Machine-learning estimates for real and hypothetical materials (not first-principles results)

| Formula | Theory | Remark | Result |
|---|---|---|---|
| KTaO₃/SrZrO₃ heterostructure, (001) orientation, at the in-plane lattice constant of SrTiO₃ | an ML model of a dielectric-dependent hybrid + SOC | this method failed a lab check | VBM of KTaO₃ relative to SrZrO₃ 0.14 eV |
| LaAlₓIn₁₋ₓO₃ (x = 0.5)/SrSnₓTi₁₋ₓO₃ (x = 0.25) heterostructure, (001) orientation, at the in-plane lattice constant of PbSnO₃ | an ML model of a dielectric-dependent hybrid + SOC | this method failed a lab check | VBM of LaAl₀.₅In₀.₅O₃ relative to SrSn₀.₂₅Ti₀.₇₅O₃ -0.20 eV |
| β-(InₓGa₁₋ₓ)₂O₃ (x = 0.25)/β-Al₁.₅In₀.₂₅Ga₀.₂₅O₃ heterostructure, (001) orientation, at the in-plane lattice constant of β-Al₀.₅In₀.₂₅Ga₁.₂₅O₃ | an ML model of a dielectric-dependent hybrid + SOC | this method failed a lab check | VBM of β-In₀.₅Ga₁.₅O₃ relative to β-Al₁.₅In₀.₂₅Ga₀.₂₅O₃ 0.41 eV |
| LaInO₃/CaSnO₃ heterostructure, (001) orientation, at the in-plane lattice constant of Sr₀.₅Pb₀.₅Hf₀.₇₅Sn₀.₂₅O₃ | an ML model of a dielectric-dependent hybrid + SOC | this method failed a lab check | VBM of LaInO₃ relative to CaSnO₃ 0.87 eV |
| SrTiO₃/BaₓPb₁₋ₓSnO₃ (x = 0.5) heterostructure, (001) orientation, at the in-plane lattice constant of SrTiO₃ | an ML model of a dielectric-dependent hybrid + SOC | this method failed a lab check | VBM of SrTiO₃ relative to Ba₀.₅Pb₀.₅SnO₃ 0.07 eV |
| Ca₀.₅Pb₀.₅Sn₀.₇₅Ti₀.₂₅O₃/PbTiO₃ heterostructure, (001) orientation, at the in-plane lattice constant of YScO₃ | an ML model of a dielectric-dependent hybrid + SOC | this method failed a lab check | VBM of Ca₀.₅Pb₀.₅Sn₀.₇₅Ti₀.₂₅O₃ relative to PbTiO₃ -0.28 eV |
| LaAlₓLu₁₋ₓO₃ (x = 0.75)/Ba₀.₅Ca₀.₅Hf₀.₂₅Sn₀.₇₅O₃ heterostructure, (001) orientation, at the in-plane lattice constant of KTa₀.₅Nb₀.₅O₃ | an ML model of a dielectric-dependent hybrid + SOC | this method failed a lab check | VBM of LaAl₀.₇₅Lu₀.₂₅O₃ relative to Ba₀.₅Ca₀.₅Hf₀.₂₅Sn₀.₇₅O₃ 0.95 eV |
| KTaO₃/NaNbO₃ heterostructure, (001) orientation, at the in-plane lattice constant of KTa₀.₇₅Sb₀.₂₅O₃ | an ML model of a dielectric-dependent hybrid + SOC | this method failed a lab check | VBM of KTaO₃ relative to NaNbO₃ -0.22 eV |
| Ba₀.₅Ca₀.₅Zr₀.₇₅Sn₀.₂₅O₃/LaScO₃ heterostructure, (001) orientation, at the in-plane lattice constant of SmScO₃ | an ML model of a dielectric-dependent hybrid + SOC | this method failed a lab check | VBM of Ba₀.₅Ca₀.₅Zr₀.₇₅Sn₀.₂₅O₃ relative to LaScO₃ -0.68 eV |
| β-Al1.25Ga0.75O3/β-Al1.25In0.5Ga0.25O3 on β-Ga2O3(−201) | an ML model of a dielectric-dependent hybrid + SOC | this method failed a lab check | VBM of β-Al₁.₂₅Ga₀.₇₅O₃ relative to β-Al₁.₂₅In₀.₅Ga₀.₂₅O₃ -0.38 eV |
| YAlₓSc₁₋ₓO₃ (x = 0.5)/LaScₓY₁₋ₓO₃ (x = 0.75) heterostructure, (001) orientation, at the in-plane lattice constant of LaAl₀.₇₅Sc₀.₂₅O₃ | an ML model of a dielectric-dependent hybrid + SOC | this method failed a lab check | VBM of YAl₀.₅Sc₀.₅O₃ relative to LaSc₀.₇₅Y₀.₂₅O₃ -0.26 eV |
| β-Al1.5In0.5O3/β-AlIn0.25Ga0.75O3 on β-Al0.5Ga1.5O3(001) | an ML model of a dielectric-dependent hybrid + SOC | this method failed a lab check | VBM of β-Al₁.₅In₀.₅O₃ relative to β-AlIn₀.₂₅Ga₀.₇₅O₃ -0.09 eV |